ML-r²SCAN+rVV10 predicts that bilayer Al2Te3 (remark: this method failed a lab check) has a reversible work of separation per unit interface area of 0.22 J m⁻².
an ML model of a dielectric-dependent hybrid + spin-orbit coupling predicts that the BaGe<sub>0.5</sub>Sn<sub>0.5</sub>O<sub>3</sub>–Sr<sub>0.5</sub>Ca<sub>0.5</sub>Hf<sub>0.25</sub>Sn<sub>0.75</sub>O<sub>3</sub> heterointerface, (001) orientation, at the in-plane lattice constant of BaSnO<sub>3</sub> (remark: this method failed a lab check) has a barrier height for holes going from BaSn<sub>0.5</sub>Ge<sub>0.5</sub>O<sub>3</sub> to Sr<sub>0.5</sub>Ca<sub>0.5</sub>Hf<sub>0.25</sub>Sn<sub>0.75</sub>O<sub>3</sub> of 0.5 eV.